Predictions of a model fitted to DFT for materials that may not exist:

ML-DFT-r2SCAN predicts that the InGaP₂(110)/MoN interface has an interfacial energy of -2.15 J/m^2.

ML-DFT-r2SCAN gives the InGaP₂(001)/PtGe interface an interfacial energy of 0.66 J/m^2.

ML-DFT-r2SCAN gives the InAs(100)/NbB interface an interfacial energy of 1.48 J/m^2.

ML-DFT-r2SCAN predicts that the AlP(001)/GdSi₂ interface has an interfacial energy of -0.03 J/m^2.

ML-DFT-r2SCAN predicts that the InP(100)/MoIr interface has an interfacial energy of 0.80 J/m^2.

ML-DFT-r2SCAN predicts that the InAs(100)/ZrGe interface has an interfacial energy of 0.36 J/m^2.

ML-DFT-r2SCAN gives the AlP(001)/WSi₂ interface an interfacial energy of 2.05 J/m^2.

ML-DFT-r2SCAN gives the InAlP₂(110)/TiCu₂Al interface an interfacial energy of 0.81 J/m^2.

ML-DFT-r2SCAN predicts that the F-terminated diamond(111)/Cr₃Si interface has an interfacial energy of -2.75 J/m^2.

ML-DFT-r2SCAN predicts that the β-Ga₂O₃(001)/IrSn₂ interface has an interfacial energy of 1.39 J/m^2.

ML-DFT-r2SCAN predicts that the β-Ga₂O₃(010)/CuAl interface has an interfacial energy of -1.12 J/m^2.

ML-DFT-r2SCAN predicts that the Si(111)/ScH₂ interface has an interfacial energy of 0.61 J/m^2.

ML-DFT-r2SCAN predicts that the SiGe(100)/MgRh interface has an interfacial energy of -0.54 J/m^2.

ML-DFT-r2SCAN predicts that Co on H-terminated diamond(111) has an interfacial energy of 2.00 J/m^2.

ML-DFT-r2SCAN predicts that the In₂AsP(110)/NbRh interface has an interfacial energy of 0.34 J/m^2.

ML-DFT-r2SCAN predicts that WGe2 on AlGaAs2(110) has an interfacial energy of 1.29 J/m^2.

ML-DFT-r2SCAN gives the Ge(110)/RhPb₂ interface an interfacial energy of 0.43 J/m^2.

ML-DFT-r2SCAN predicts that Hf5Si3 on Si(110), with segregated Y has an interfacial energy of 0.42 J/m^2.

ML-DFT-r2SCAN gives the InAlAs₂(001)/LaPd₅ interface an interfacial energy of -0.13 J/m^2.

ML-DFT-r2SCAN predicts that α-FeSi2 on ZnTe(110) has an interfacial energy of 1.87 J/m^2.

ML-DFT-r2SCAN gives the SiGe(100)/TiS interface an interfacial energy of 1.18 J/m^2.

ML-DFT-r2SCAN gives ZrIr2 on InAlAs2(001) an interfacial energy of 0.76 J/m^2.

ML-DFT-r2SCAN gives the 6H-SiC(0001)/NiSb₂ interface an interfacial energy of 1.55 J/m^2.

ML-DFT-r2SCAN predicts that the GaN(0001)/Nb₅Si₃ interface has an interfacial energy of 1.95 J/m^2.

ML-DFT-r2SCAN predicts that the diamond(111)/Pd₃B interface has an interfacial energy of 3.74 J/m^2.

ML-DFT-r2SCAN predicts that the Si(110)/Nb₂Se₃ interface has an interfacial energy of 1.00 J/m^2.

ML-DFT-r2SCAN predicts that the CdS(0001)/LaPd₃ interface has an interfacial energy of -0.46 J/m^2.

ML-DFT-r2SCAN gives the diamond(111)/LaSi₂ interface an interfacial energy of 2.86 J/m^2.

ML-DFT-r2SCAN gives the BAs(001)/RuO₂ interface an interfacial energy of -2.46 J/m^2.

ML-DFT-r2SCAN gives the ZnTe(110)/Ca₃Au interface an interfacial energy of -2.12 J/m^2.

ML-DFT-r2SCAN predicts that the GaN(101̄0)/PdAs₂ interface has an interfacial energy of 1.90 J/m^2.

ML-DFT-r2SCAN predicts that the Ga₂AsSb(001)/ScAs interface has an interfacial energy of 0.97 J/m^2.